Surrogate-model predictions

Within ML-predicted r2SCAN+rVV10, bcc Na(111) deposited on hexagonal K3Sb(10-10) (remark: this method failed a lab check: work of separation) is found to have a work of interfacial separation of 0.39 J/m^2. Within ML-predicted r2SCAN+rVV10, tetragonal MoSi2(001) deposited on hexagonal Pt2Ge(10-10) is found to have a work of interfacial separation of 3.62 J/m^2. Within ML-predicted r2SCAN+rVV10, the FeSi-type CoSi(110)–Ir(111) interface (remark: this method has passed no lab check, and failed one on pairs that react) is found to have a work of separation (WoS) of 4.06 J/m^2. cubic YZn(100) deposited on β-W(100) was studied in ML-predicted r2SCAN+rVV10, where its work of interfacial separation equals 4.26 J/m^2.